monoclinic Sr2Hf9Sb12Pd12Pb [C2] by ML-DFT-r2SCAN → predicted bandgap 0.2 eV
orthorhombic La3Pt2Cu2Sn4 [Immm] by ML-DFT-r2SCAN → predicted bandgap 0.0 eV
tetragonal LaNi2Ge2 [I4/mmm] by ML-DFT-PBEsol → predicted bandgap 0.0 eV
tetragonal MgCrZr6 [P4/mmm] by ML-DFT-r2SCAN → predicted bandgap 0.0 eV